Surrogate-model predictions

cubic LaSe (100)/cubic CoAl (100) interface / ML-estimated r2SCAN+rVV10 / work of separation: 3.08 J/m²